the Sn(100)/SnSe2 monolayer junction was studied in ML-r²SCAN+rVV10 with HSE06 band edges (remark: this method failed a lab check), where its electron barrier height equals 0.06 eV.

tetragonal V3Ir2 (space group I4/mmm, no. 139) was studied in ML-DFT (r2SCAN), where its estimated band-gap energy equals 0.00 eV.

The (10-11) surface of Mg4Ag3Bi (space group R-3m) was studied in ML-RPBE, where its E_ads(H) from RPBE equals 0.06 eV.

Within ML-DFT (r2SCAN), cubic Ca2C (space group Fm-3m, no. 225) (at 300 K) is found to have an isotopically pure lattice thermal conductivity of 12.5 W/(m K).

the SrxPb1−xHfO3 (x = 0.5)/Ca0.5Pb0.5Zr0.5Sn0.5O3 interface, pseudomorphic on BaTiO3(001) was studied in an ML model of a dielectric-dependent hybrid with spin–orbit coupling (remark: this method failed a lab check), where its electron barrier from Sr0.5Pb0.5HfO3 into Ca0.5Pb0.5Zr0.5Sn0.5O3 equals 0.57 eV.

orthorhombic CsRb9Si3Te3Se8 (space group Pmc21, no. 26) was studied in ML-r²SCAN and r²SCAN+rVV10, where its static dielectric constant κ equals 7.0.

Within ML-DFT (r2SCAN), rhombohedral YZn17Ga (space group R3m, no. 160) is found to have a plasma energy of 4.60 eV.

Within ML-r²SCAN+rVV10 with HSE06 band edges, Pd(111) on NaCl(110) (rock salt structure) is found to have an electron barrier height of 3.08 eV.

Within ML-r²SCAN+rVV10, the Mo(110)/Al2SiO5(001) interface (remark: this method failed a lab check) is found to have a work of separation (WoS) of 1.35 J/m2.

Within ML-r²SCAN+rVV10, monoclinic CsPdPaTe3 (space group P21/m, no. 11) is found to have a plasma energy of 0.92 eV.

N/Si site exchange in orthorhombic Y3Si5ON9 (space group Pbcm, no. 57) (charge: 0) was studied in ML-DFT (r2SCAN), where its antisite pair formation energy (nearby sites) equals 10.16 eV.

Within ML-DFT (r2SCAN), a-Sr0.52Si0.33Y0.15O1.02N0.26 (remark: a learned potential made the glass) is found to have a formation energy per atom of -2.81 eV/atom.

Within ML-r²SCAN+rVV10, a-(SnO2)0.827(In2O3)0.067(Ga2O3)0.05(SrO)0.056 (remark: a learned potential made the glass) is found to have a Young modulus of 121 GPa.

Within ML-hybrid DFT (HSE06), orthorhombic SnTa2Se4 (space group Pbcm, no. 57) is found to have an E_f of -0.82 eV/atom.

Within ML-r²SCAN+rVV10, the NbC(100)/Sb2Te3 monolayer junction is found to have an unrelaxed separation energy per unit area of 0.68 J/m2.

triclinic Cs3Ga2AlTe6 (space group P-1, no. 2) was studied in ML-DFT (r2SCAN), where its static dielectric constant κ equals 9.0.

Within ML-DFT (r2SCAN), the (001) surface of Gd7Ag7HgS15 (space group P41212) is found to have a valence band maximum below the vacuum level of 5.44 eV.

The (001) facet of monoclinic Ta4Ge2Pd5 (space group C2/m, no. 12) was studied in ML-DFT (r2SCAN), where its E_vac − EF equals 4.57 eV.

the Pd(001)/baddeleyite-structured HfO2(001) interface was studied in ML-r²SCAN+rVV10 with HSE06 band edges, where its electron barrier height equals 2.27 eV.

Within ML-r²SCAN+rVV10 with HSE06 band edges, the Pt3Sn(111)/corundum-structured Ga2O3(01−12) interface is found to have an electron barrier height of 1.66 eV.

a-Si0.51Al0.38Ca0.11O0.68N0.68 was studied in ML-r²SCAN+rVV10 (remark: a learned potential made the glass), where its formation energy per atom equals -2.12 eV/atom.

Within ML-DFT (r2SCAN), a neutral Ir vacancy in Y2Ir3Si5 (space group Ibam) (Ir-rich) is found to have an E_form of 2.76 eV.

N_O in orthorhombic CaSr7O8 (space group Pmna, no. 53) was studied in ML-hybrid DFT (HSE06) (remark: further charges may be stable), where its (0/−) charge transition level above the VBM equals 2.50 eV.

trigonal Ti9C4N6O2 (space group P3, no. 143) was studied in ML-DFT (r2SCAN), where its compression modulus equals 215 GPa.

The (100) facet of orthorhombic CsK2AuPb3Sn (space group Pmn21, no. 31) was studied in ML-r²SCAN+rVV10, where its valence band maximum below the vacuum level equals 2.66 eV.

Within ML-r²SCAN+rVV10, triclinic NH4In8(PH4)Cl10 (space group P1, no. 1) is found to have an E_f of -0.79 eV/atom.

Within ML-r²SCAN+rVV10 with HSE06 band edges, the rhombohedral RbDyS2(11-20)/tetragonal Ba3In2O6(001) heterointerface (remark: 4f levels left out) is found to have a hole barrier from RbDyS2 into Ba3In2O6 of 1.01 eV.

Within ML-DFT (r2SCAN), the (11-21) facet of hexagonal Pr2Cu8Si2Ir (space group P-6m2, no. 187) is found to have an E_surf of 1.43 J/m2.

Within ML-DFT (r2SCAN), the (103) facet of tetragonal Pd7PtRu2 (space group I4/mmm, no. 139) is found to have an E_vac − EF of 4.87 eV.

Within ML-r²SCAN+rVV10 with HSE06 band edges, P63/mmc Ti2AlN(0001) on R-3c Al2O3(01-12) (remark: this method failed a lab check) is found to have an electron barrier height of 3.14 eV.

The (130) surface of SnV2Br6 (space group P2221) (from the bulk band edges) was studied in ML-r²SCAN+rVV10, where its valence band maximum below the vacuum level equals 5.58 eV.

the Sb(01-12)/ZrSe2 monolayer junction was studied in ML-r²SCAN+rVV10 with HSE06 band edges (remark: this method failed a lab check), where its electron barrier height equals 0.23 eV.